Surrogate-model predictions

The C_i-Be_Hf associate in ferroelectric orthorhombic HfO2 was studied in ML-HSE (remark: shallow levels aren't counted), where its (0/2-) transition level above the valence band equals 3.95 eV.